monoclinic AgCl₄Nd (space group C2/c), F-for-Cl substitution / an ML model of the study of a defect (r2SCAN+rVV10, against HSE06's band edges) (remark: further charges may be stable) / mid-gap defect formation energy in the most favourable chemical-potential limit: 0.99 eV
trigonal Fe₈InTa₃ (space group P3m1), (112̄1) facet / ML-DFT-r2SCAN / surface energy: 2.53 J/m^2
hexagonal GaGdZn (space group P6₃/mmc), (112̄1) facet / ML-DFT-r2SCAN / surface energy: 1.20 J/m^2
cubic Na₂PbTc (space group F4̄3m) / ML-DFT-r2SCAN / modulus of elasticity in shear: 16.3 GPa